The point defect F_O in AuIn₂GaO₅ [C2/m, #12] (growth conditions giving the lowest defect formation energy) was studied in ML-r2SCAN with HSE06 band edges (remark: further charges may be stable), where its formation energy with Fermi level in mid gap equals 0.79 eV.